Estimates, from a fitted model

ML-estimated energy gap [electronvolts]:
CsLi1.04W0.96O6: 3.68
Sb$_{0.05}$GeP$_{0.95}$: 0.94
cubic thallium rubidium bromide Tl$_{0.8}$Rb$_{0.2}$Br [Pm$\bar{3}$m]: 3.03
cesium aluminum potassium selenide CsAl$_2$KSe$_4$: 3.56
PrTiBO5: 3.44
lutetium terbium vanadium oxide Lu$_{0.3}$Tb$_{0.7}$VO$_4$: 3.55
Na0.3K0.7Ag2PSe4: 2.19
monoclinic SrBi$_2$O$_4$ [C2/c]: 3.08
ZnIn$_2$S$_{3.5}$Te$_{0.5}$: 2.42
lanthanum mercury oxide La$_2$HgO$_4$: 3.28
niobium copper cobalt oxide Nb$_3$Cu$_{0.9}$Co$_{0.1}$O$_8$: 1.51
Ba2HoNbO6: 3.80
barium zinc selenide BaZn$_3$Se$_4$: 2.68
hexagonal cadmium zinc selenide Cd$_{0.54}$Zn$_{0.46}$Se [P6$_3$mc]: 2.08
K2MgGe3Se8: 2.21
orthorhombic neodymium lutetium iron oxide NdLuFe$_2$O$_6$ [Pnma]: 1.91
potassium cesium chloride K$_{0.1}$Cs$_{0.9}$Cl: 7.97
Ba1.9Sr0.1MgAs2: 1.15
GeMo$_2$O$_6$: 1.05
gallium copper sulfide Ga$_{1.65}$Cu$_{0.67}$S$_{2.33}$: 2.39
PAuS3: 2.11
TlAgTe0.84S1.16: 0.95
LaKGeSe$_4$: 2.46
sodium titanium bismuth selenide NaTi$_2$BiSe$_6$: 0.64
InAgSiSe$_4$: 2.17
rhombohedral copper iron manganese oxide CuFe$_{0.9}$Mn$_{0.1}$O$_2$ [R$\bar{3}$m]: 1.27
LiGaSi$_2$Se$_6$: 2.88
Sn$_{0.99}$Ge$_{0.01}$Se: 0.88
Lu$_{0.4}$Sc$_{0.6}$OF: 6.33
Bi$_3$Te$_{0.92}$O$_{0.08}$I: 0.13
Rb3Dy2Cl9: 6.29
terbium scandium nitride Tb$_{0.94}$Sc$_{0.06}$N: 1.44